Rough figures, taken from calculations and perturbed at random.

The approximate DFT-r2SCAN functional places the diffusion activation energy for V_Al-mediated Re_Al diffusion in fcc aluminium (remark: The lowest form has the vacancy as far from the guest as the definition allows, so they may repel, and be kept together only by the definition) at about 3.21 eV.
This section concerns V_Rh-mediated In_Rh diffusion in fcc metallic rhodium, whose diffusion activation energy in approximate DFT-r2SCAN is 3.46 eV.
What does approximate DFT-r2SCAN give for the diffusion activation energy of Pd migration by the vacancy mechanism in Ta (Im-3m, bcc, on Ta's site, paired with a vacancy of Ta)? about 3.89 eV.
For V_Ti-mediated Mo_Ti diffusion in hcp titanium, the approximate DFT-r2SCAN diffusion activation energy is 2.15 eV.
Turning to V_Ag-mediated Au_Ag diffusion in fcc elemental silver, the approximate DFT-r2SCAN diffusion activation energy amounts to 1.9 eV.
The predicted diffusion activation energy for V_Ag-mediated Cu_Ag diffusion in fcc elemental silver, using approximate DFT-r2SCAN, is 1.6 eV.
Note that the approximate DFT-r2SCAN diffusion activation energy for V_Ag-mediated Ni_Ag diffusion in fcc elemental silver is about 1.77 eV.
Based on approximate DFT-r2SCAN, the diffusion activation energy for V_Cu-mediated Ge_Cu diffusion in fcc copper is estimated at 1.7 eV.
Note that the approximate DFT-r2SCAN diffusion activation energy for Zr migration by the vacancy mechanism in Ta (Im-3m, bcc, on Ta's site, paired with a vacancy of Ta) is about 3.57 eV.
For the diffusion activation energy for V_Nb-mediated Ru_Nb diffusion in bcc niobium metal, the approximate DFT-r2SCAN value is 4.42 eV.
The diffusion activation energy that approximate DFT-r2SCAN assigns to vacancy-mediated vanadium diffusion on the aluminum sublattice in fcc aluminium is 2.6 eV.
Question: For Ge migration by the vacancy mechanism in Ta (Im-3m, bcc, on Ta's site, paired with a vacancy of Ta), what is the diffusion activation energy in approximate DFT-r2SCAN? Answer: about 2.95 eV.
Estimated diffusion activation energy for V_Nb-mediated Ag_Nb diffusion in bcc niobium metal (approximate DFT-r2SCAN): about 3.5 eV.
For Mg migration by the vacancy mechanism in Ir (Fm-3m, fcc, on Ir's site, paired with a vacancy of Ir), the diffusion activation energy at the approximate DFT-r2SCAN level of theory is about 4.16 eV.
The approximate DFT-r2SCAN data give the diffusion activation energy for V_Cu-mediated In_Cu diffusion in fcc copper as about 1.8 eV.
What does approximate DFT-r2SCAN give for the diffusion activation energy of Zr migration by the vacancy mechanism in Cu (Fm-3m, fcc, on Cu's site, paired with a vacancy of Cu)? 2.48 eV.
